Crystal, Space group, Method, Modulus of rigidity (G) [GPa]
triclinic Ca3 Co1 O12 Rh1, P-1, ML-r2SCAN+U, 34.9
tetragonal Au3 La4 Sb1, I4/mmm, ML-DFT-r2SCAN, 18.9